Learned estimates of DFT results (not simulated directly).

Calculations on CoMn2N2 (I4/mmm) with ML-r2SCAN meta-GGA yield a universal elastic anisotropy index of 0.40.

With ML-r2SCAN+U, we obtain for monoclinic CoAlF5 (C2/c) an energy separation to the next valence band of the same spin of 0.035 eV.